Approximate values: calculated results with some random noise added.

In the approximate HSE06 hybrid DFT description of the C_O–C_O pair in bixbyite indium(III) oxide (remark: a level of C_O–C_O may be missing), the binding energy of the complex (energy released on pairing) for neutral defects is 5.1 eV.
In the case of the V_O–V_O pair in hafnon (hafnium silicate), the (-2/-3) triple acceptor level above the valence band from approximate PBE0 is about 7.3 eV.
For a Mo(100) contact to 1L-PbI2 (remark: the sheet didn't stay whole), the unrelaxed separation energy per unit area expected from approximate r²SCAN+rVV10 is 1.9 J/m².
For reference, the approximate r²SCAN+rVV10 with HSE06 band edges valence band discontinuity ΔEv (positive if higher in the film) for trigonal GeO2(10-11) grown on cubic C(110) is about -2.25 eV.
For a system consisting of AlGaSb2(001) contacted by LaPd3 (remark: this method failed its lab check), the approximate r²SCAN with HSE06 band edges EF − Ev at the interface is about 0.20 eV.
According to approximate r2SCAN meta-GGA, the upper bound on the 3D migration barrier for Ta_i migration in ordered Hf0.5Zr0.5O2 (#7, ordered ferroelectric, 5+ charge state) (remark: The r2SCAN search in the smaller supercell gave a path whose top lies 0.3 eV above this path's highest saddle in that same cell; r2SCAN's barrier changed by -0.65 eV from the smaller supercell to the larger, so it may not be converged in the cell's size) equals 2.9 eV.
With exchange and correlation described by approximate HSE06 hybrid DFT, the migration barrier in the (0 0 1) plane for Zn_i migration in gallium nitride (#186, wurtzite, 2+ charge state) is about 0.89 eV.
The entry for the Ga_Zr–Hf_Zr pair in monoclinic zirconium dioxide (remark: the host may rearrange around Ga_Zr–Hf_Zr(+1)) records the approximate PBE0 (+1/0) donor level above the valence band as 0.94 eV.
The approximate HSE06 + SOC value of the conduction band discontinuity ΔEc (positive if higher in the second layer) for the Ge0.90625Sn0.09375/Si0.25Ge0.75 heterojunction, strained to Ge (110) is -0.1 eV.
Entry for the Si_Y–Si_Y pair in bixbyite yttria (remark: the host may rearrange around Si_Y–Si_Y(-2)): approximate r2SCAN meta-GGA metastable (-1/-2) double acceptor level above the valence band = 3.96 eV.
This section concerns B on Si's site next to C on N's site in β-Si3N4 (P63/m), whose (+2/+1) double donor level above the valence band in approximate HSE06 hybrid DFT is about -0.22 eV.
